Q: What does ML-r²SCAN+rVV10 with HSE06 band edges give for KMgF$_{3}$(110) with a Rh(001) overlayer?
A: The n-type Schottky barrier height is 3.8 eV.

Q: What does ML-r²SCAN+rVV10 with HSE06 band edges give for Al(001) on LiF(001) (rock salt structure)?
A: The n-type Schottky barrier height is 5.4 eV.

Task: estimate the ML-r²SCAN+rVV10 with HSE06 band edges result for Ni(111) on AlF3(11−20) (rhombohedral trifluoride structure).
Answer: n-type Schottky barrier height 2.0 eV

Q: What does ML-r²SCAN+rVV10 with HSE06 band edges give for MgWO$_{4}$(010) with an Ag(111) overlayer?
A: The n-type Schottky barrier height is 1.0 eV.

Task: estimate the ML-r²SCAN+rVV10 with HSE06 band edges result for corundum-type Al$_{2}$O$_{3}$(11$\bar{2}$0) with a RuAl(110) overlayer.
Answer: n-type Schottky barrier height 3.4 eV

Task: estimate the ML-r²SCAN+rVV10 with HSE06 band edges result for MgF$_{2}$(110) with an Au(111) overlayer.
Answer: n-type Schottky barrier height 3.5 eV

Task: estimate the ML-r²SCAN+rVV10 with HSE06 band edges result for ZnF$_{2}$(110) with a CuZn(110) overlayer.
Answer: n-type Schottky barrier height 1.3 eV

Task: estimate the ML-r²SCAN+rVV10 with HSE06 band edges result for Cr(110) on LiAlO2(100) (γ-LiAlO2 structure).
Answer: n-type Schottky barrier height 2.1 eV

Q: What does ML-r²SCAN+rVV10 with HSE06 band edges give for LaAlO$_{3}$(10$\bar{1}$0) with a Sn(100) overlayer?
A: The n-type Schottky barrier height is 1.6 eV.

Q: What does ML-r²SCAN+rVV10 with HSE06 band edges give for Mg-ended KMgF$_{3}$(001) with a Nb(110) overlayer?
A: The n-type Schottky barrier height is 3.5 eV.

Q: What does ML-r²SCAN+rVV10 with HSE06 band edges give for Sr-ended SrZrO$_{3}$(101) with a Pt$_{3}$Sn(111) overlayer?
A: The n-type Schottky barrier height is 2.3 eV.

Task: estimate the ML-r²SCAN+rVV10 with HSE06 band edges result for Sn-ended CaSnO$_{3}$(010) with a Nb(110) overlayer.
Answer: n-type Schottky barrier height 0.6 eV